Estimates for ideal, clean interfaces

| compound | functional | remark | separation work [J m-2] |
|---|---|---|---|
| Fm-3m Au(111) on I-42d ZnSnSb2(110) | estimated r2SCAN+rVV10 | this method failed a lab check: work of separation | 1.45 |